## LaPaSe4 in R-3m
ML-r²SCAN+rVV10 results
hole DOS effective mass: 0.85 mₑ